Estimated by a model fitted to DFT

formula; space group; system; functional; remark; result
diamond cubic Si; -; cobalt–gold complex (Co(i)–Au(Si)); ML-predicted HSE06; -; binding energy (positive if they attract) (Fermi level at the conduction band's bottom) 1.36 eV
cuprite Cu2O; Pn-3m; gallium diffusing interstitially, singly positive; ML-r2SCAN; -; migration barrier 0.52 eV
Si2N2O; Cmc21; vacancy of N next to interstitial Si; ML-estimated HSE06; -; binding energy (positive if they attract) (Fermi level at the conduction band's bottom) 0.97 eV
zinc-blende ZnSe; F-43m; selenium-vacancy-assisted migration of selenium-site tellurium, net charge 0; estimated r2SCAN; -; migration barrier 2.39 eV
low quartz (SiO2); -; potassium–copper complex (K(i)–Cu(i)); estimated HSE06; -; binding energy (positive if they attract) (Cu_i(-1) + K_i(+1) → Cu_i–K_i(0)) 1.93 eV
zinc-blende GaSb; F-43m; argon diffusing interstitially, net charge 0; surrogate r2SCAN; -; migration barrier 0.97 eV
magnesium oxide MgO; Fm-3m; chromium–beryllium complex (Cr(i)–Be(Mg)); ML-HSE06; shallow levels aren't counted; transition level above valence band (+3/+2) 1.77 eV
2H-AlN; -; sodium–sulfur complex (Na(i)–S(N)); estimated HSE06; -; binding energy (positive if they attract) (between neutral defects) 1.02 eV
bixbyite Sc2O3; Ia-3; barium diffusing interstitially, doubly positive; estimated HSE06; -; migration barrier 2.03 eV
2H-MoS2; P63/mmc; La on Mo's site next to Ti on Mo's site; ML-estimated HSE06; shallow levels aren't counted; transition level above valence band (-2/-3) 1.34 eV
diamond-cubic Ge; -; manganese–indium complex (Mn(i)–In(Ge)); surrogate HSE06; -; binding energy (positive if they attract) (between neutral defects) 1.14 eV
monoclinic ZrO2; P2_1/c; magnesium–calcium complex (MgZr–CaZr); ML-predicted HSE06; shallow levels aren't counted; transition level above valence band (0/-2) 1.33 eV
rutile GeO2; -; lithium–sulfur complex (Li(i)–S(O)); estimated HSE06; -; binding energy (positive if they attract) (S_O(0) + Li_i(+1) → S_O–Li_i(+1)) 0.12 eV
bixbyite In2O3; Ia-3; Si on O's site next to Zr on In's site; ML-HSE06; -; binding energy (positive if they attract) (Si_O(+6) + Zr_In(+1) → Si_O–Zr_In(+7)) -1.76 eV
beta-Ga2O3; C2/m; tellurium–molybdenum complex (TeO–MoGa); surrogate HSE06; -; binding energy (positive if they attract) (Mo_Ga(+2) + Te_O(0) → Mo_Ga–Te_O(+2)) 0.22 eV
baddeleyite-type HfO2; -; selenium–arsenic complex (SeO–AsHf); ML-predicted HSE06; shallow levels aren't counted; transition level above valence band (+3/+1) 1.51 eV